Neural-network predictions for possibly hypothetical materials:

Within ML-r²SCAN, GaSiAs (P-31m) is found to have a mean lattice thermal conductivity with one isotope of each element at 300 K by the Boltzmann equation in r2SCAN of 42 W/(m K).

BaSr2(BO3)2 (C2/m) (temperature: 300) was studied in ML-r²SCAN, where its mean lattice thermal conductivity with one isotope of each element at 300 K by the Boltzmann equation in r2SCAN equals 1.8 W/(m K).

GeI2 (P-62m) (at 300 K) was studied in ML-r2SCAN+rVV10, where its isotopically pure lattice thermal conductivity equals 0.8 W/(m K).

W(TaO4)F (C2/c) (300 K) was studied in ML-r2SCAN+U, where its isotopically pure lattice thermal conductivity equals 11 W/(m K).